Rough figures, taken from calculations and perturbed at random

α-quartz SiO2, Mg on Si's site next to P on Si's site / approximate HSE06 (remark: the host may rearrange around Mg_Si–P_Si(-3); Mg_Si–P_Si(-3) may not be converged) / thermodynamic charge transition level (-1/-3) from the valence band: 7.64 eV
HfZrO4 (Pc), N on the O site next to a Si atom occupying a Hf site, an ordered alloy / approximate HSE06 / transition level for +3/+2 relative to the VBM: 2.08 eV
monoclinic HfO2 (P21/c), Al on Hf's site next to a vacancy of O / approximate HSE06 / transition level for -1/-2 relative to the VBM: 5.34 eV
α-Al2O3 (R-3c), V_O defect as a nearest neighbour of C on the Al sublattice / approximate HSE06 (remark: C_Al–v_O(+3) may not be converged; C_Al–v_O can rearrange into a lower defect) / transition level above valence band (+3/+1): 2.76 eV
wurtzite GaN, Al on Ga's site next to a vacancy of Ga / approximate HSE06 / +1/0 level relative to the VBM: 0.9 eV
diamond cubic Si (Fd-3m), tin on the silicon site next to a V_Si vacancy / approximate HSE06 / thermodynamic charge transition level (+1/0) from the valence band: 0.11 eV
4H-SiC, Mg on Si's site next to Si on C's site / approximate HSE06 (remark: Mg_Si–Si_C(+4) may not be converged) / transition level above valence band (+4/+3): 0.48 eV